{"compound": "glassy Ba0.7B0.17La0.13Ox", "method": "ML-r2SCAN with HSE06's shift", "remark": "a learned potential made the glass; this method failed a lab check", "predicted Tauc gap [eV]": 4.08}
{"compound": "amorphous Ge46Se41Te13", "method": "ML-r2SCAN with HSE06's shift", "remark": "a learned potential made the glass; this method failed a lab check", "predicted Tauc gap [eV]": 0.77}
{"compound": "amorphous Al54Si43Tb3 oxide", "method": "ML-r2SCAN with HSE06's shift", "remark": "a learned potential made the glass; this method failed a lab check", "predicted Tauc gap [eV]": 6.29}
{"compound": "glassy Y-Sr-O-N (cation ratio Y:Sr = 72:28, N/(N+O) = 0.5)", "method": "ML-r2SCAN with HSE06's shift", "remark": "a learned potential made the glass; this method failed a lab check", "predicted Tauc gap [eV]": 2.67}
{"compound": "amorphous Hf42Si35Ti23 oxide", "method": "ML-r2SCAN with HSE06's shift", "remark": "a learned potential made the glass; this method failed a lab check", "predicted Tauc gap [eV]": 4.42}
{"compound": "amorphous Te30Se70", "method": "ML-r2SCAN with HSE06's shift", "remark": "a learned potential made the glass; this method failed a lab check", "predicted Tauc gap [eV]": 0.94}
{"compound": "glassy Si-Mg-O-N (cation ratio Si:Mg = 79:21, N/(N+O) = 0.44)", "method": "ML-r2SCAN with HSE06's shift", "remark": "a learned potential made the glass; this method failed a lab check", "predicted Tauc gap [eV]": 5.22}
{"compound": "glassy Ge0.49Si0.31Al0.2Ox", "method": "ML-r2SCAN with HSE06's shift", "remark": "a learned potential made the glass; this method failed a lab check", "predicted Tauc gap [eV]": 5.08}
{"compound": "amorphous In64W21Al9Si6 oxide", "method": "ML-r2SCAN with HSE06's shift", "remark": "a learned potential made the glass; this method failed a lab check", "predicted Tauc gap [eV]": 3.61}
{"compound": "glassy La0.32Al0.31Zr0.21Hf0.16Ox", "method": "ML-r2SCAN with HSE06's shift", "remark": "a learned potential made the glass; this method failed a lab check", "predicted Tauc gap [eV]": 5.50}
{"compound": "amorphous B57C26Si17 oxide", "method": "ML-r2SCAN with HSE06's shift", "remark": "a learned potential made the glass; this method failed a lab check", "predicted Tauc gap [eV]": 7.10}
{"compound": "glassy W-Y-O-N (cation ratio W:Y = 60:40, N/(N+O) = 0.3)", "method": "ML-r2SCAN with HSE06's shift", "remark": "a learned potential made the glass; this method failed a lab check", "predicted Tauc gap [eV]": 3.45}
{"compound": "glassy In–Te–Se (22 at.% In, 13 at.% Te and 65 at.% Se)", "method": "ML-r2SCAN with HSE06's shift", "remark": "a learned potential made the glass; this method failed a lab check", "predicted Tauc gap [eV]": 1.07}
{"compound": "glassy In–Si–S (18 at.% In, 7 at.% Si and 75 at.% S)", "method": "ML-r2SCAN with HSE06's shift", "remark": "a learned potential made the glass; this method failed a lab check", "predicted Tauc gap [eV]": 2.11}
{"compound": "glassy La-Si-Zr-O-N (cation ratio La:Si:Zr = 52:26:22, N/(N+O) = 0.05)", "method": "ML-r2SCAN with HSE06's shift", "remark": "a learned potential made the glass; this method failed a lab check", "predicted Tauc gap [eV]": 4.74}
{"compound": "glassy B0.4Si0.38Al0.22Ox", "method": "ML-r2SCAN with HSE06's shift", "remark": "a learned potential made the glass; this method failed a lab check", "predicted Tauc gap [eV]": 7.31}
{"compound": "glassy In–Ge–Sb–Se (33 at.% In, 19 at.% Ge, 37 at.% Sb and 11 at.% Se)", "method": "ML-r2SCAN with HSE06's shift", "remark": "a learned potential made the glass; this method failed a lab check", "predicted Tauc gap [eV]": 0.27}
{"compound": "glassy Sb–P–S (13 at.% Sb, 14 at.% P and 73 at.% S)", "method": "ML-r2SCAN with HSE06's shift", "remark": "a learned potential made the glass; this method failed a lab check", "predicted Tauc gap [eV]": 2.12}
{"compound": "amorphous Te64Al24As12 oxide", "method": "ML-r2SCAN with HSE06's shift", "remark": "a learned potential made the glass; this method failed a lab check", "predicted Tauc gap [eV]": 3.80}
{"compound": "glassy Nb–Si–Se–S (7 at.% Nb, 15 at.% Si, 67 at.% Se and 11 at.% S)", "method": "ML-r2SCAN with HSE06's shift", "remark": "a learned potential made the glass; this method failed a lab check", "predicted Tauc gap [eV]": 1.56}
{"compound": "glassy Si0.75Zr0.15Al0.1Ox", "method": "ML-r2SCAN with HSE06's shift", "remark": "a learned potential made the glass; this method failed a lab check", "predicted Tauc gap [eV]": 5.97}
{"compound": "glassy Ta0.39Bi0.31Ti0.17La0.13Ox", "method": "ML-r2SCAN with HSE06's shift", "remark": "a learned potential made the glass; this method failed a lab check", "predicted Tauc gap [eV]": 4.02}
{"compound": "glassy Si0.72K0.17B0.11Ox", "method": "ML-r2SCAN with HSE06's shift", "remark": "a learned potential made the glass; this method failed a lab check", "predicted Tauc gap [eV]": 6.95}
{"compound": "glassy Nb0.75Ga0.2Ta0.05Ox", "method": "ML-r2SCAN with HSE06's shift", "remark": "a learned potential made the glass; this method failed a lab check", "predicted Tauc gap [eV]": 4.25}
{"compound": "glassy Sr–Si–Te–Se (10 at.% Sr, 20 at.% Si, 36 at.% Te and 34 at.% Se)", "method": "ML-r2SCAN with HSE06's shift", "remark": "a learned potential made the glass; this method failed a lab check", "predicted Tauc gap [eV]": 1.39}
{"compound": "amorphous La52Pt18Zr18Sc12 oxide", "method": "ML-r2SCAN with HSE06's shift", "remark": "a learned potential made the glass; this method failed a lab check", "predicted Tauc gap [eV]": 4.26}
{"compound": "amorphous Ti55Mg39Ta6 oxide", "method": "ML-r2SCAN with HSE06's shift", "remark": "a learned potential made the glass; this method failed a lab check", "predicted Tauc gap [eV]": 4.26}
{"compound": "glassy Ba0.37Zr0.35Te0.28Ox", "method": "ML-r2SCAN with HSE06's shift", "remark": "a learned potential made the glass; this method failed a lab check", "predicted Tauc gap [eV]": 4.06}
{"compound": "glassy Ge–Te–Se (29 at.% Ge, 24 at.% Te and 47 at.% Se)", "method": "ML-r2SCAN with HSE06's shift", "remark": "a learned potential made the glass; this method failed a lab check", "predicted Tauc gap [eV]": 1.11}
{"compound": "glassy Te-Zr-O-N (cation ratio Te:Zr = 61:39, N/(N+O) = 0.51)", "method": "ML-r2SCAN with HSE06's shift", "remark": "a learned potential made the glass; this method failed a lab check", "predicted Tauc gap [eV]": 2.57}
{"compound": "glassy Nb0.75Hf0.18La0.07Ox", "method": "ML-r2SCAN with HSE06's shift", "remark": "a learned potential made the glass; this method failed a lab check", "predicted Tauc gap [eV]": 4.25}
{"compound": "glassy Si-Al-Zr-O-N (cation ratio Si:Al:Zr = 43:34:23, N/(N+O) = 0.32)", "method": "ML-r2SCAN with HSE06's shift", "remark": "a learned potential made the glass; this method failed a lab check", "predicted Tauc gap [eV]": 4.03}